K3InBr6 in P21/c by ML-r²SCAN+rVV10 shifted to the HSE06 gap → static electronic birefringence 0.0056
MgSn4Se5 in Immm, orthorhombic by ML-r²SCAN+rVV10 shifted to the HSE06 gap → static electronic birefringence 0.52
YCoF7 in P21/c, monoclinic by ML-r²SCAN+U shifted to the HSE06 gap → static electronic birefringence 0.0248
Ca3Zn2In2Si2Sb8 in R3c, rhombohedral by ML-r²SCAN+rVV10 shifted to the HSE06 gap → static electronic birefringence 0.28
Na2GeIr2S6 in C2/m, monoclinic by ML-r²SCAN shifted to the HSE06 gap → static electronic birefringence 0.47
BiLuO3 in Pnma, orthorhombic by ML-r²SCAN+U shifted to the HSE06 gap → static electronic birefringence 0.048
Sn3Te2I2 in C2/m, monoclinic by ML-r²SCAN+rVV10 shifted to the HSE06 gap → static electronic birefringence 0.70
Mn4Sb2O9 in P-3c1, trigonal by ML-r²SCAN+U shifted to the HSE06 gap → static electronic birefringence 0.029
RbInTe4 in P4/nbm, tetragonal by ML-r²SCAN+rVV10 shifted to the HSE06 gap → static electronic birefringence 0.84
K2Cr4SiO15 in Pc, monoclinic by ML-r²SCAN shifted to the HSE06 gap → static electronic birefringence 0.047
Hg2H7N3S in P21/c by ML-r²SCAN+rVV10 shifted to the HSE06 gap → static electronic birefringence 0.196
YInSeS2 in P21/m by ML-r²SCAN shifted to the HSE06 gap with spin–orbit coupling → static electronic birefringence 0.130
NaLaTaNbO7 in P-1, triclinic by ML-r²SCAN shifted to the HSE06 gap with spin–orbit coupling → static electronic birefringence 0.058
rubidium bismuth double molybdate (RbBiMo2O8) in P-42m, tetragonal by ML-r²SCAN shifted to the HSE06 gap → static electronic birefringence 0.044
BaInAlSe4 in P4/nbm, tetragonal by ML-r²SCAN+rVV10 shifted to the HSE06 gap → static electronic birefringence 0.143
Ti2Al4FeICl21 in C2/c, monoclinic by ML-r²SCAN+U+rVV10 shifted to the HSE06 gap → static electronic birefringence 0.059
KTlGa2Cl8 in R-3, rhombohedral by ML-r²SCAN+rVV10 shifted to the HSE06 gap → static electronic birefringence 0.0071
Na2CeLaS4 in P2/m by ML-r²SCAN shifted to the HSE06 gap → static electronic birefringence 0.106
Sr5Sn3B4O17 in I4/mmm, tetragonal by ML-r²SCAN shifted to the HSE06 gap with spin–orbit coupling → static electronic birefringence 0.0182
C30H37NO6 in P1, triclinic by ML-r²SCAN+rVV10 shifted to the HSE06 gap → static electronic birefringence 0.147
HfCuO3 in Pnma by ML-r²SCAN shifted to the HSE06 gap → static electronic birefringence 0.172
SnTa2O6 in R3, rhombohedral by ML-r²SCAN shifted to the HSE06 gap → static electronic birefringence 0.052
C10H5ClO3 in P2 by ML-r²SCAN+rVV10 shifted to the HSE06 gap → static electronic birefringence 0.47
Ba2TiSn2O8 in C2/m, monoclinic by ML-r²SCAN shifted to the HSE06 gap → static electronic birefringence 0.073